Estimated by a model fitted to DFT

Q: What does ML-predicted HSE06 give for interstitial F next to interstitial vanadium (V, which isn't a vacancy) in monoclinic ZrO2 [P21/c]?
A: The binding energy (positive if they attract) (F_i(-1) + vanadium_i(+1) → F_i–vanadium_i(0)) is 0.54 eV.